These calculated values have been blurred a little, so none is exact

We ran approximate HSE06 on C on Si's site next to F on O's site in alpha-quartz SiO2 in P3221 (remark: the host may rearrange around F_O(0)) and found that its pair binding energy for neutral defects (positive if bound) is 1.45 eV. When a barium–indium defect pair (Ba_Hf–In_Hf) in monoclinic HfO₂ in P2₁/c is calculated with approximate HSE06, the pair binding energy for Ba_Hf²⁻ + In_Hf⁻ ⇌ (Ba_Hf–In_Hf)³⁻ (positive if bound) is -0.38 eV. We ran approximate HSE06 on a lithium–zinc defect pair (Li_Ga–Zn_Ga) in wurtzite GaN and found that its pair binding energy for Li_Ga⁰ + Zn_Ga⁻ ⇌ (Li_Ga–Zn_Ga)⁻ (positive if bound) is 0.6 eV.